Neural-network predictions:

| Compound | Space group | Theory | Remark | Predicted minimum direct energy gap [eV] |
|---|---|---|---|---|
| AlK4N2Cl | P-42m, tetragonal | ML-r²SCAN | - | 1.12 |
| Rh2Cu5O8 | P-1, triclinic | ML-r2SCAN+U | - | 0.70 |
| Be5F7 | P-1, triclinic | ML-HSE | - | 3.36 |
| Dy3NCl6 | P-1 | ML-r²SCAN | 4f levels left out | 4.37 |
| Ba3Si3Au4Se12F2 | C222_1, orthorhombic | ML-r²SCAN | - | 1.42 |
| HfNiS4 | C2/c, monoclinic | ML-HSE | - | 1.29 |
| PaNaK2Se4 | P2/m, monoclinic | ML-HSE | - | 2.32 |
| FeCoPt6O12 | Cmmm | ML-r2SCAN+U | - | 0.74 |